ML estimates for known or invented materials:

At the ML model of a dielectric-dependent hybrid with spin–orbit coupling level, a β-Al1.25In0.25Ga0.5O3/β-(AlxGa1−x)2O3 (x = 0.625) heterostructure, (−201) orientation, at the in-plane lattice constant of β-Ga2O3 (remark: this method failed a lab check) shows a conduction band lineup (β-Al1.25Ga0.75O3 measured from β-Al1.25In0.25Ga0.5O3) of 0.23 eV.
According to ML-r²SCAN+rVV10, amorphous Zn0.88Hf0.09Sn0.03O1.12 (remark: a learned potential made the glass) has an energy of formation of -1.82 eV per atom.
At the ML-HSE06 with spin–orbit coupling level, an InxAl1−xAs (x = 0.125)/InxAl1−xP (x = 0.75) heterostructure, (001) orientation, at the in-plane lattice constant of GaAs (remark: this method failed a lab check) shows a valence band lineup (In0.125Al0.875As measured from In0.75Al0.25P) of 0.12 eV.
According to ML-DFT (r2SCAN), the (100) Cr3Ru surface (space group No. 223) has a work function of 4.18 eV.
At the ML-DFT (r2SCAN) level, CaMnO2 (space group No. 11) shows a low-frequency dielectric constant of 19.1.
According to ML-DFT (r2SCAN), HfTiSi (space group P-62m) has an estimated E_gap of 0.00 eV.
At the ML-r²SCAN+rVV10 level, AcBrS (space group No. 62) shows a hole eff. mass of 1.18 m_0.
According to ML-DD-RSH-CAM, the I_S defect in Au2PS3 (space group No. 19) (remark: further charges may be stable) has a trap level Et − Ev (0/−) of 1.61 eV.
According to ML-hybrid DFT (HSE06), NaI3 (space group Pnma) has a clamped-ion dielectric permittivity ε(∞) of 4.70.
At the ML-DFT (r2SCAN) level, Ba3O5Zr (space group No. 140) shows a hole eff. mass of 1.39 m_0.
According to ML-DFT (r2SCAN), the (001) CeLaO2Te surface (space group No. 107) has an ionization potential of 4.21 eV.
According to ML-r²SCAN+rVV10, the (0001) Ac2AgS4 surface (space group No. 166) has a specific surface energy of 0.35 J m-2.